Properties predicted by machine learning (not first-principles results)

| compound | space group | method | elastic constant (C66) [GPa] |
|---|---|---|---|
| Na2P2Se6 | P21/m | ML-r2SCAN | 3 |